Output of a DFT surrogate for real and hypothetical materials (not simulated directly).

According to ML-r2SCAN, a (001) slab of Zn2InGaP4S15 (space group P-421m) has an ionization potential (IP) of 6.27 eV.
At the ML-r2SCAN level, the (010) surface of La2Hf2O7 (space group Cmc21) shows an ionization potential (IP) of 6.58 eV.
At the ML-r2SCAN+rVV10 level, a (001) slab of Rb2MnV2O7 (space group P-421m) shows an ionization potential (IP) of 2.70 eV.
According to ML-r2SCAN, the (010) surface of PdIBr (space group P21/c) has an ionization potential (IP) of 6.11 eV.
According to ML-r2SCAN, a (11-2) slab of K2CoSi3O8 (space group P1) has an ionization potential (IP) of 4.25 eV.
According to ML-r2SCAN, the (001) surface of SmAgF4 (space group Pnma) (remark: 4f levels left out) has an ionization potential (IP) of 6.23 eV.
At the ML-r2SCAN level, a (110) slab of AcTaO4 (space group I41/a) shows an ionization potential (IP) of 6.44 eV.
According to ML-r2SCAN, a (110) slab of AgZn2InS4 (space group Pmn21) has an ionization potential (IP) of 6.14 eV.
According to ML-r2SCAN, a (1-11) slab of Ca2Cl3F13 (space group P-1) has an ionization potential (IP) of 8.13 eV.
According to ML-r2SCAN+U, a (100) slab of ZnV3O8 (space group P21/m) has an ionization potential (IP) of 6.61 eV.
According to ML-r2SCAN+rVV10, a (111) slab of NaGaSe2 (space group I-4m2) has an ionization potential (IP) of 5.23 eV.
According to ML-r2SCAN, a (11-3) slab of LiY2AgS4 (space group P2/m) has an ionization potential (IP) of 5.23 eV.
At the ML-r2SCAN level, a (100) slab of NbOI3 (space group C2) shows an ionization potential (IP) of 6.20 eV.
At the ML-r2SCAN+rVV10 level, a (01-12) slab of K3MgBiCN2 (space group P3m1) shows an ionization potential (IP) of 2.29 eV.
At the ML-r2SCAN level, a (210) slab of As2O5 (space group Fm-3m) shows an ionization potential (IP) of 8.12 eV.
According to ML-r2SCAN, a (110) slab of TiSn2Se6 (space group P42/mnm) has an ionization potential (IP) of 5.93 eV.
At the ML-r2SCAN level, a (02-21) slab of NaSb3Mo2O14 (space group R32) shows an ionization potential (IP) of 7.44 eV.
According to ML-r2SCAN, a (111) slab of NaGdGe38Se8S32 (space group P1) has an ionization potential (IP) of 5.06 eV.
At the ML-r2SCAN level, a (112) slab of Zn2SeS (space group P-4m2) shows an ionization potential (IP) of 6.13 eV.
According to ML-r2SCAN+rVV10, a (10-14) slab of NaLi2VS4 (space group R3m) has an ionization potential (IP) of 5.53 eV.
At the ML-r2SCAN+rVV10 level, the (021) surface of KNaZnS2 (space group C2221) shows an ionization potential (IP) of 4.31 eV.
According to ML-r2SCAN, the (10-10) surface of Nd9Si3Ag3Te14Se7 (space group P63) (remark: 4f levels left out) has an ionization potential (IP) of 5.17 eV.
According to ML-r2SCAN, a (011) slab of Si3Ag3BAsN3O6 (space group P1) has an ionization potential (IP) of 5.81 eV.
According to ML-r2SCAN+rVV10, the (001) surface of Sb5PRuAu5BrF39 (space group P-1) has an ionization potential (IP) of 8.29 eV.
According to ML-r2SCAN+U+rVV10, a (101) slab of PaMo2O6 (space group P42/mnm) has an ionization potential (IP) of 4.68 eV.
According to ML-r2SCAN+rVV10, the (10-17) surface of Sr6Be2Sb2Te5 (space group R-3m) has an ionization potential (IP) of 4.05 eV.
At the ML-r2SCAN+rVV10 level, a (20-1) slab of Ca4TeSe3 (space group P21/m) shows an ionization potential (IP) of 4.78 eV.
According to ML-r2SCAN+rVV10, the (0001) surface of RbGaBr3 (space group P-3) has an ionization potential (IP) of 6.14 eV.
According to ML-r2SCAN+U, a (0001) slab of Pb2TiO4 (space group R-3m) has an ionization potential (IP) of 4.82 eV.
At the ML-r2SCAN level, a (10-1) slab of CdTi5Nb6O26 (space group P2/m) shows an ionization potential (IP) of 7.20 eV.
At the ML-r2SCAN level, a (100) slab of C13H13NO5 (space group Pc) shows an ionization potential (IP) of 5.42 eV.
According to ML-r2SCAN, a (10-11) slab of alpha-GaGeTe has an ionization potential (IP) of 5.09 eV.